These calculated values have been blurred a little, so none is exact.

If you need the conduction band discontinuity ΔE_c (positive if higher in InBr) for InBr(010) (Cmcm) on an AlInAs₂(100) (P-4m2) [zincblende (110)] substrate, approximate r²SCAN+rVV10 with HSE06 band edges gives about 0.8 eV.
The approximate r²SCAN+rVV10 with HSE06 band edges value of the conduction band discontinuity ΔE_c (positive if higher in Cu₂GeS₃) for Cu₂GeS₃(010) (Cc) on a MgO(100) (Fm-3m) substrate is -2.91 eV.
The approximate r²SCAN (VASP, on a learned potential's structure, cutoff ev: 450, mesh ang: 32) prediction for the segregation energy normalised per defect of the C-decorated Σ9(221) GB of Cu (interstitial position 3) is about -0.12 eV.
We report the approximate PBE0 (2+/1+) CTL above the VBM for a Ti dopant on an Al site neighboring a F dopant on an O site in sapphire (aluminium oxide) as 3.95 eV.
In this work, the conduction band discontinuity ΔE_c (positive if higher in AlOCl) for AlOCl on SnS at the approximate r²SCAN+rVV10 with HSE06 band edges level is 1.4 eV.
Within the approximate r²SCAN+rVV10 with HSE06 band edges approximation, the conduction band discontinuity ΔE_c (positive if higher in MoTeSe) for a MoTeSe/WS₂ van der Waals heterostructure takes the value about -0.29 eV.
As for Cd_Ga or Cd_In at the In₀.₅Ga₀.₅P/GaAs(001) interface (1.56 × 10¹⁴ atoms per square centimeter), the segregation energy E_seg from the GaAs interior with approximate r2SCAN comes out at -0.11 eV.
We report the approximate r2SCAN free energy of solute segregation to grain boundaries for the Ba impurity in Pd at T = 850 K as -1.3 eV.
Going by approximate r2SCAN, the work of separation with slabs frozen at the interface geometry for ZrO₂ with a largely disordered Tl₃Hf metal gate (remark: a learned potential made the glass) should be about 1.88 J m-2.
